Surrogate-model predictions for materials that may not exist

ML-r²SCAN+rVV10 gives AgFeO2(0001) (space group No. 166) an ionization potential (IP) of 4.19 eV.
ML-r2SCAN gives Y3Ti2N4(1 1 0) (space group No. 12) a γ_surf of 1.73 J/m².